Estimates for ideal, clean interfaces

Q: What does ML-predicted r²SCAN+rVV10 give for Pnma Cr₃C₂(101) on a Pm3̄m KZnF₃(110) substrate (remark: this method failed a lab check: work of separation)?
A: The interface separation energy is 0.9 J/m2.

Task: estimate the ML-predicted r²SCAN+rVV10 result for P3̄m1 CaZn₂As₂(101̄1) on a Fd3̄m CoAl₂O₄(100) substrate.
Answer: interface separation energy 1.44 J/m2

Task: estimate the ML-predicted r²SCAN+rVV10 result for I4/mmm In(101) on Cmcm YSi(010).
Answer: interface separation energy 1.6 J/m2

Q: What does ML-predicted r²SCAN+rVV10 give for P6₃/mmc Ta₂AlC(0001) on a P6₃/m Nb₃S₄(101̄0) substrate?
A: The interface separation energy is 2.69 J/m2.

Task: estimate the ML-predicted r²SCAN+rVV10 result for P212121 BeO2H2(011) on P212121 BaGeO3(001).
Answer: interface separation energy 0.82 J/m2

Q: What does ML-predicted r²SCAN+rVV10 give for an Ir(001)/MoN(101̄1) stack (remark: this method has passed no lab check, and failed one on pairs that react)?
A: The work of interfacial separation per unit area is 4.57 J/m2.

Task: estimate the ML-predicted r²SCAN+rVV10 result for I4/mmm BaO2(001) on R-3m SrUO4(01-12).
Answer: interface separation energy 0.58 J/m2

Task: estimate the ML-predicted r²SCAN+rVV10 result for Fm3̄m TbN(100) on a Cmc2₁ Bi₂GeO₅(100) substrate.
Answer: interface separation energy 1.49 J/m2

Q: What does ML-predicted r²SCAN+rVV10 give for R-3m Y2C(10-14) on P63/mmc NiSb(10-10)?
A: The interface separation energy is 1.83 J/m2.

Q: What does ML-predicted r²SCAN+rVV10 give for R3̄m RbTbSe₂(0001) on a P3̄m1 CaMg₂Bi₂(0001) substrate?
A: The interface separation energy is 0.26 J/m2.

Q: What does ML-predicted r²SCAN+rVV10 give for Pm3̄m HoRh(110) on a P4₂/mnm TiO₂(110) substrate (remark: this method failed a lab check: work of separation)?
A: The interface separation energy is 2.14 J/m2.

Task: estimate the ML-predicted r²SCAN+rVV10 result for I41md TaP(001) on R-3m LaCuO2(11-20) (remark: this method failed a lab check: work of separation).
Answer: interface separation energy 2.54 J/m2